Surrogate-model predictions

Ga (010)–GeO$_2$ (0001) (quartz type) interface
functional: ML-predicted r²SCAN+rVV10
remark: this method failed a lab check: a work of adhesion's change between two substrates
interface separation energy: 0.3 J m⁻²

P63/mmc Sr(10-11) on Pmmn CuTe(001)
functional: ML-predicted r²SCAN+rVV10
work of separation per unit area: 1.58 J m⁻²

Al (001)–rock salt-type TiN (110) interface
functional: ML-predicted r²SCAN+rVV10
remark: this method has passed no lab check, and failed one on pairs that react
interface separation energy: 2.72 J m⁻²

Ba (110)–Zr-ended orthorhombic perovskite-type SrZrO$_3$ (010) interface
functional: ML-predicted r²SCAN+rVV10
remark: this method failed a lab check: a work of adhesion's change between two substrates
interface separation energy: 1.31 J m⁻²